Estimated by a model fitted to DFT

According to estimated HSE06, the S_Si-Sc_Si complex in 4H-SiC has a binding energy (positive if they attract) (Fermi level at the conduction band's bottom) of 0.46 eV. According to ML-estimated HSE06, a complex of substitutional Zn on the Zr site and Cl at an interstitial site at nearest-neighbour separation in monoclinic ZrO2 has a binding energy of the complex formed via Zn_Zr(-2) + Cl_i(+1) → Zn_Zr–Cl_i(-1) of 1.39 eV. According to ML-estimated HSE06, a nearest-neighbor pair of a C atom at an interstitial site and Si on the Hf site in monoclinic HfO2 has a binding energy of the complex formed via Si_Hf(0) + C_i(-2) → Si_Hf–C_i(-2) of 2 eV. At the ML-estimated HSE06 level, the Be_Si substitutional defect adjacent to a single O vacancy in α-quartz SiO2 (P3221) shows a binding energy with pair and constituents neutral of 5.35 eV.